ML estimates for real and hypothetical materials.

Crystal & Symmetry & Case & Functional & Remark & Result \\
\hline
LaHf$_7$Zn$_4$Rh & I4/mmm & V$_{La}^{×}$ center, La-rich & ML-r²SCAN & - & defect formation energy 2.57 eV \\
KHTeOCl$_4$ & P2$_1$ & (100) slab, from the bulk band edges & ML-HSE06 & - & ionization energy 7.53 eV \\
a-SiO$_2$/a-HfO$_2$ interface with B–Ta oxide interlayer (cation ratio 75:25) & - & - & ML-r²SCAN & a learned potential made the glass; this method failed a lab check; the HfO2 is largely crystalline & threshold shift -0.218 V \\
interface of CdSTe (37.5% Te) with AlGaSb (31.25% Al) on GaSb(001) & - & - & ML-HSE06 + SOC & this method failed a lab check & electron barrier from the first layer into the second 0.77 eV \\